Calculated results with some random noise added

{"formula": "m-HfO2", "case": "Si on Hf's site next to interstitial O", "xc": "approximate HSE06", "remark": "some electrons of Si_Hf–O_i(-4) may be the host's own; Si_Hf–O_i(-4) may not be converged", "thermodynamic -2/-4 level above the valence band [eV]": 4.96}